Properties predicted by machine learning for possibly hypothetical materials

ML-DFT (r2SCAN) predicts that monoclinic ordered RbCd0.5Hg0.5I1.5Cl1.5 [P21, monoclinic] has a shear modulus μ of 4.7 GPa.
ML-DFT (r2SCAN) gives trigonal Y5OP4 [P31m, trigonal] a shear modulus μ of 56 GPa.
ML-r²SCAN+U gives tetragonal Ag2BiNi2Nb3O12 [I41/acd, tetragonal] a shear modulus μ of 46 GPa.
ML-DFT (r2SCAN) predicts that trigonal Sc4Ni3MoIrPd3 [P3m1, trigonal] has a shear modulus μ of 53 GPa.
ML-r²SCAN+U predicts that PbCa7W8O32 [P1] has a shear modulus μ of 39 GPa.
ML-DFT (r2SCAN) gives hexagonal GdCu2 [P6/mmm, hexagonal] a shear modulus μ of 23 GPa.
ML-DFT (r2SCAN) predicts that rhombohedral ordered Y2GeTe0.25Se0.5S0.25 [R-3, rhombohedral] has a shear modulus μ of 47 GPa.
ML-DFT (r2SCAN) gives monoclinic Nb4W3Mo4 [C2/m, monoclinic] a shear modulus μ of 101 GPa.
ML-DFT (r2SCAN) gives cubic BaMg2Sn3 [Fm-3m, cubic] a shear modulus μ of 15 GPa.
ML-r²SCAN+U gives monoclinic GdTi3CrBr12 [C2, monoclinic] a shear modulus μ of 8 GPa.
ML-DFT (PBEsol) gives hexagonal ReWC2 [P63/mmc, hexagonal] a shear modulus μ of 249 GPa.
ML-DFT (r2SCAN) gives Hf2SbN2 [Fddd] a shear modulus μ of 43 GPa.